These calculated values have been blurred a little, so none is exact.

For the (Al_Ga–N_O) defect complex in monoclinic InGaZnO4 (P2/m, ordered alloy phase), approximate HSE06 gives the metastable transition level below conduction band (+2/+1) as about 1.77 eV.
The migration barrier (along [0 0 1]) that approximate HSE06 assigns to B_i diffusion in monoclinic ZrO2 (q = +3) is about 0.85 eV.
In approximate r2SCAN, the migration barrier (in all three dimensions) associated with migration of the Co_Cu–Va_Cu pair in fcc Cu is about 0.75 eV.
The binding energy (positive if they attract) (between neutral defects) for the (F_O–Sb_Sn) defect complex in rutile SnO2 (P4_2/mnm), according to approximate HSE06, is -0.66 eV.
The binding energy (positive if they attract) (Li_Ga(-2) + Li_Ga(-2) → Li_Ga–Li_Ga(-4)) for Li on Ga's site next to Li on Ga's site in β-Ga2O3 (C2/m) (remark: Li_Ga–Li_Ga(-4) may not be converged), according to approximate HSE06, is -1.5 eV.
Estimated segregation energy (from the interior of AlN) for bismuth substituted for nitrogen at the interface of AlN grown on GaN(0001) (2D concentration of 2.85×10¹⁴ atoms per cm²) (approximate HSE06): about -1.85 eV.
The predicted segregation energy (from the interior of Si0.75Ge0.25) for the Si0.75Ge0.25/Si(001) interface containing Cl interstitials (2D concentration of 1.69×10¹⁴ atoms per cm²) (remark: the alloy is an ordered stand-in), using approximate r2SCAN, is about 0.04 eV.
The approximate r2SCAN number for the segregation energy (from the interior of Si) of the Si0.5Ge0.5/Si(001) interface containing Na interstitials (2D concentration of 0.84×10¹⁴ atoms per cm²) (remark: the alloy is an ordered stand-in) is about -0.21 eV.
The approximate r2SCAN metastable transition level above valence band (0/-1) for the (N_O–Ti_Zr) defect complex in monoclinic ZrO2 is 1.2 eV.
The approximate r2SCAN functional places the migration barrier (along [0 0 1]) for Hf_i diffusion in zircon-type ZrSiO4 (q = +4) at 1.1 eV.
Turning to Sn_i diffusion in zircon-type HfSiO4 (q = 0) (remark: The lowest form's or the saddle's largest moves, in the smaller cell and then in HSE06, add up to over 0.8 Å, so HSE06's value is less sure), the approximate r2SCAN migration barrier (along [0 0 1]) amounts to 0.3 eV.
The approximate r2SCAN+rVV10 functional places the unrelaxed work of separation for the monolayer PtSe2/PtTe interface at about 0.28 J/m².
If approximate HSE06 is used for Ca migration by the interstitial mechanism in MgO (Fm-3m, rock-salt, charge +2) (remark: r2SCAN's barrier changed by -0.37 eV from the smaller supercell to the larger, so it may not be converged in the cell's size; In r2SCAN a form with the displaced host atom further from the guest, or the host further rearranged, lies up to 0.2 eV below the lowest compact form), the resulting migration barrier (in all three dimensions) is about 1.48 eV.
The short answer is that the approximate HSE06 binding energy (positive if they attract) (between neutral defects) for P on C's site next to a vacancy of Si in 4H-SiC (P63mc) (remark: P_C–v_Si(0) can rearrange into a lower defect; P_C–v_Si can rearrange into a lower defect; v_Si can rearrange into a lower defect) is about 4.42 eV.
